Estimated by a model fitted to DFT

a tetragonal MoO2(100)/K(111) stack was studied in ML-predicted r²SCAN+rVV10, where its W_sep equals 1.49 J m⁻².
a ScSb(100)/ScNiSb(100) stack was studied in ML-predicted r²SCAN+rVV10 (remark: this method failed a lab check: work of separation), where its W_sep equals 2.37 J m⁻².
a Ni(110)/TiRe(110) stack was studied in ML-predicted r²SCAN+rVV10, where its W_sep equals 5.36 J m⁻².
a HfSe3(001)/LaCuOS(001) stack was studied in ML-predicted r²SCAN+rVV10, where its W_sep equals 0.68 J m⁻².